# Surrogate-model predictions for known or invented materials (not calculations)

Calculations on LaZr3F15 (space group R3m) with ML-DFT-r2SCAN yield a conduction-band density-of-states effective mass of 27 m_0. With ML-r2SCAN+rVV10, we obtain for PbSrCa₂Se₄ (space group P2/m) a conduction-band density-of-states effective mass of 0.7 m_0. With ML-r2SCAN+U, we obtain for CuNi2F6 (space group P42/mnm) a conduction-band density-of-states effective mass of 6 m_0. With ML-r2SCAN+rVV10, we obtain for CoCa₂Te₃ (space group Immm) a conduction-band density-of-states effective mass of 5 m_0. With ML-DFT-r2SCAN, we obtain for PaCrPdO₆ (space group P3̄1c) a conduction-band density-of-states effective mass of 4 m_0. Calculations on Zr₂LiNa₃O₆ (space group C2/m) with ML-DFT-r2SCAN yield a conduction-band density-of-states effective mass of 2.0 m_0. Calculations on C₈H₁₀P₄O₂ (space group P2₁/c) with ML-r2SCAN+rVV10 yield a conduction-band density-of-states effective mass of 4 m_0. With ML-r2SCAN+rVV10, we obtain for MgCa₂Te₃ (space group Pnma) a conduction-band density-of-states effective mass of 0.6 m_0. With ML-DFT-r2SCAN, we obtain for MoPb₃O₆ (space group R3̄) a conduction-band density-of-states effective mass of 3 m_0. Calculations on Bi₄BeBaO₈ (space group R3m) with ML-DFT-r2SCAN yield a conduction-band density-of-states effective mass of 0.8 m_0. Calculations on NaHgPaCl6 (space group P-31c) with ML-r2SCAN+rVV10 yield a conduction-band density-of-states effective mass of 33 m_0. With ML-r2SCAN+U, we obtain for W₃Cr₂Zn₂MnO₁₄ (space group P2₁/c) a conduction-band density-of-states effective mass of 3 m_0. With ML-r2SCAN+U, we obtain for Sr2Mn(AlO3)2 (space group C2/m) a conduction-band density-of-states effective mass of 0.4 m_0. With ML-DFT-r2SCAN, we obtain for Er₃RuO₁₀Se₂F (space group Pnna) a conduction-band density-of-states effective mass of 11 m_0. With ML-r2SCAN+rVV10, we obtain for Cs₄H₁₀Ga (space group P1̄) a conduction-band density-of-states effective mass of 2.5 m_0. With ML-r2SCAN+U, we obtain for Ra3Co(SeO3)4 (space group Cmcm) a conduction-band density-of-states effective mass of 7 m_0. With ML-DFT-r2SCAN, we obtain for Nb₅BiNa₆F₃₆ (space group P1) a conduction-band density-of-states effective mass of 11 m_0. Calculations on CsKF2 (space group C2/m) with ML-DFT-r2SCAN yield a conduction-band density-of-states effective mass of 0.5 m_0. With ML-DFT-r2SCAN, we obtain for Hf10SnO21 (space group P-1) a conduction-band density-of-states effective mass of 5 m_0. Calculations on ScNaTe₂ (space group P6₃/mmc) with ML-r2SCAN+rVV10 yield a conduction-band density-of-states effective mass of 2.1 m_0. Calculations on GaLiRb₂F₆ (space group R3̄m) with ML-r2SCAN+U yield a conduction-band density-of-states effective mass of 0.6 m_0. With ML-DFT-r2SCAN, we obtain for K3VO4 (space group Pmn21) a conduction-band density-of-states effective mass of 7 m_0. Calculations on TiSc₂K₂S₆ (space group C2/m) with ML-DFT-r2SCAN yield a conduction-band density-of-states effective mass of 4 m_0. Calculations on AlIn₇Fe₆O₂₁ (space group P6₃/m) with ML-r2SCAN+U yield a conduction-band density-of-states effective mass of 3 m_0.